Estimates, from a fitted model

ML-estimated band-gap energy [electron volts]
SrBi$_2$Te$_4$ is 0.33
Ca4Ga2Te2Se5 is 1.82
YP$_{2.88}$As$_{0.12}$O$_9$ is 7.58
Cu2HgMnO4 is 1.28
AgAl$_{0.5}$Sc$_{0.5}$Se$_2$ is 2.03
AgGe$_2$Cu$_3$O$_6$ is 2.13
EuMg$_2$Bi$_{1.95}$Pb$_{0.05}$ is 0.25
Rb$_2$Zn$_6$Se$_7$ is 2.63